# Machine-learning estimates for materials that may not exist (not simulated directly)

strontium cyanamide (SrCN2) (space group #166), N(i) defect by ML-r2SCAN with HSE06 band edges (remark: further charges may be stable) => transition level above valence band (0/-1) 2.22 eV
Mo3Au2Si6 (space group Immm) by ML-r2SCAN => plasma frequency 2.70 eV
Ga3La3Pt8 (010) (space group #12) by ML-r2SCAN+rVV10 => surface energy 1.46 J/m2
KO6RuSr3 (space group #167) by ML-HSE06 => predicted band gap 2.94 eV
barium carbonate (BaCO3) (space group #62), Ba interstitial migration, ion charge: 2, path: the easiest by ML-HSE06 on a learned potential's paths => migration barrier 0.51 eV
Al2Pd (space group #141), neutral v(Al) defect, μ_Al at the Al-rich limit by ML-r2SCAN => defect formation energy 1.17 eV
anti-CdI2-type Nb2C (01−11)–Ni (001) interface by ML-r2SCAN+rVV10 (remark: this method failed a lab check) => work of separation 4.36 J/m²
a-SiO2/a-HfO2 interface with Li–Ca oxide interlayer (cation ratio 50:50) by ML-r2SCAN (remark: a learned potential made the glass; this method failed a lab check; the HfO2 is largely crystalline) => threshold shift -0.866 V